Formula  Space group  System  Functional  Remark  Result
lanthanum metal  P6₃/mmc  dilute solid solution of calcium  ML-r2SCAN  -  solution energy E_sol (elemental solute reference) 0.2 eV
Y₂PtGa₃  P6₃/mmc  -  ML-r2SCAN  -  Drude plasma frequency 3.2 eV
LaInO3/Sr0.5Pb0.5Sn0.5Ti0.5O3 on LSAT(001)  -  -  an ML model of a dielectric-dependent hybrid with spin–orbit coupling  this method failed a lab check  CBM of the second layer relative to the first layer -0.7 eV
Ba₂Te₂S₅  P-1  -  ML-r²SCAN+rVV10  -  average electron effective mass 0.7 m_e
Ca₂YNiAsO₃  P3m1  -  ML-r2SCAN  -  ΔE_f -2.5 eV per atom
Cu₄SiSn₂P₃₀Pd₈  P1  -  ML-r2SCAN  -  average electron effective mass 0.4 m_e
CaPt₃Ge  P4mm  -  ML-r²SCAN, quasi-harmonic to first order  -  α_V/3 at 300 K (r2SCAN) 10 10⁻⁶/K
Rb₂TaCl₄F₂  C2/m  -  ML-r²SCAN+rVV10  -  average electron effective mass 17 m_e
hexagonal LaCu₂(0001)/rhombohedral BaTiF₆(11-20) interface  -  -  ML-r²SCAN+rVV10 with HSE06 band edges  this method failed a lab check  barrier height Φ_Bn 0.5 eV
SnSiAs₂  P2  temperature: 300  ML-r2SCAN  -  isotopically pure average lattice thermal conductivity at 300 K (r2SCAN, BTE) 8 W/m-K
Ba3Bi2Mn2HfO10  C2/m  -  ML-r2SCAN  -  bulk elastic modulus 95 GPa
Ag3Sn on ZnTe(110)  -  -  ML-r2SCAN  -  interface energy 0.6 J m⁻²
Li₄Be₃(PO₄)₃F  P-43n  calculated at 300 K  ML-r2SCAN  -  lattice contribution to thermal conductivity in the isotopically pure limit 15 W/m-K
U₅Si₃  P6₃/mcm  -  ML-r2SCAN  -  estimated E_gap 0.0 eV
ZnSn₂O₅  Cmcm  In_Sn  ML-r²SCAN with HSE06 band edges  further charges may be stable  (0/-) level relative to the valence band maximum 0.9 eV
MnGe₂Se₄  P2₁/m  temperature: 300  ML-r²SCAN+rVV10  -  isotopically pure average lattice thermal conductivity at 300 K (r2SCAN, BTE) 1.7 W/m-K